Calculated results with some random noise added

formula & space group & case & theory & remark & result \\
\hline
monoclinic HfO2 & P21/c & nearest-neighbour configuration of C occupying one O site and Zr on the Hf sublattice & approximate HSE06 & - & defect-pair binding energy for C_O(+4) + Zr_Hf(0) → C_O–Zr_Hf(+4) 0.13 eV \\
wurtzite GaN & - & magnesium substituting for gallium paired with scandium substituting for gallium & approximate HSE06 & - & binding energy (positive if they attract) (Fermi level at mid-gap) 0.03 eV \\
rutile GeO2 & - & N on O's site next to N on O's site & approximate HSE06 & - & energy lowering upon pairing, N_O(0) + N_O(+3) → N_O–N_O(+3) 2.92 eV \\
α-quartz SiO2 & - & boron on the silicon site paired with phosphorus on the silicon site & approximate HSE06 & - & binding energy (positive if they attract) (between neutral defects) 5.65 eV \\
diamond cubic Si & Fd-3m & C_i-H_i complex & approximate HSE06 & - & neutral complex dissociation energy 2.53 eV \\
alpha-Al2O3 & - & one Ti atom in place of a host Al atom next to Si on the Al sublattice & approximate HSE06 & some electrons of Si_Al(-2) may be the host's own & association energy for Si_Al(-2) + Ti_Al(-1) → Si_Al–Ti_Al(-3) 0.1 eV \\
4H-SiC & - & N on C's site next to interstitial F & approximate HSE06 & - & fixed-charge binding energy for N_C(+1) + F_i(+1) → N_C–F_i(+2) 0.03 eV \\
wurtzite AlN & P63mc & B-on-Al substitution immediately neighbouring Si occupying one Al site & approximate HSE06 & - & binding energy (positive if they attract) (B_Al(0) + Si_Al(+1) → B_Al–Si_Al(+1)) -0.16 eV \\
C-type Y2O3 & - & V_O-V_Y pair & approximate HSE06 & the host may rearrange around v_O–v_Y(+2) & binding energy of the complex formed via v_O(+2) + v_Y(0) → v_O–v_Y(+2) 1.37 eV \\